Predictions of a model fitted to DFT for real and hypothetical materials.

1. a-Sc2O3–Al2O3–B2O3–GeO2 (55.2 mol% Sc2O3, 18.1 mol% Al2O3, 17.1 mol% B2O3, 9.5 mol% GeO2): ML-r²SCAN with HSE06's shift (remark: a learned potential made the glass; this method failed a lab check) refractive index at 633 nm 1.906
2. a-Si0.94B0.06O1.43N0.36: ML-r²SCAN with HSE06's shift (remark: a learned potential made the glass; this method failed a lab check) refractive index at 633 nm 1.572
3. a-Ta2O5–Y2O3–TiO2 (39.8 mol% Ta2O5, 37.2 mol% Y2O3, 23 mol% TiO2): ML-r²SCAN with HSE06's shift (remark: a learned potential made the glass; this method failed a lab check) refractive index at 633 nm 2.094
4. a-Y67H33 (at.%, mass density 1.873 g cm⁻³): ML-r²SCAN with HSE06's shift (remark: a learned potential made the glass; this method failed a lab check) refractive index at 633 nm 2.274
5. amorphous Sn97Co3 oxynitride with 59% N: ML-r²SCAN with HSE06's shift (remark: a learned potential made the glass; this method failed a lab check) refractive index at 633 nm 2.526
6. a-Al2O3–Y2O3–SiO2 (64.9 mol% Al2O3, 15.3 mol% Y2O3, 19.8 mol% SiO2): ML-r²SCAN with HSE06's shift (remark: a learned potential made the glass; this method failed a lab check) refractive index at 633 nm 1.711
7. a-HfO2–Al2O3–Ta2O5 (82.4 mol% HfO2, 14.7 mol% Al2O3, 2.9 mol% Ta2O5): ML-r²SCAN with HSE06's shift (remark: a learned potential made the glass; this method failed a lab check) refractive index at 633 nm 2.019
8. a-SnO2-In2O3-ZnO (molar ratio 53.3:18.3:28.4): ML-r²SCAN with HSE06's shift (remark: a learned potential made the glass; this method failed a lab check) refractive index at 633 nm 2.098
9. amorphous Al28Y28Si23La21 oxide: ML-r²SCAN with HSE06's shift (remark: a learned potential made the glass; this method failed a lab check) refractive index at 633 nm 1.814
10. amorphous Nb54Si39Sr7 oxide: ML-r²SCAN with HSE06's shift (remark: a learned potential made the glass; this method failed a lab check) refractive index at 633 nm 1.850
11. a-La2O3–HfO2 (50.4 mol% La2O3, 49.6 mol% HfO2): ML-r²SCAN with HSE06's shift (remark: a learned potential made the glass; this method failed a lab check) refractive index at 633 nm 2.068
12. a-Hf0.93Al0.07O1.58N0.26: ML-r²SCAN with HSE06's shift (remark: a learned potential made the glass; this method failed a lab check) refractive index at 633 nm 2.184
13. amorphous Si78In22 oxide: ML-r²SCAN with HSE06's shift (remark: a learned potential made the glass; this method failed a lab check) refractive index at 633 nm 1.580
14. a-SnO2–Al2O3–La2O3–Bi2O3 (65.8 mol% SnO2, 14.8 mol% Al2O3, 11.4 mol% La2O3, 8.1 mol% Bi2O3): ML-r²SCAN with HSE06's shift (remark: a learned potential made the glass; this method failed a lab check) refractive index at 633 nm 2.028
15. a-Si0.82Al0.11Sr0.07O0.58N0.87: ML-r²SCAN with HSE06's shift (remark: a learned potential made the glass; this method failed a lab check) refractive index at 633 nm 1.837
16. amorphous Co70Na30 oxide: ML-r²SCAN with HSE06's shift (remark: a learned potential made the glass; this method failed a lab check) refractive index at 633 nm 1.936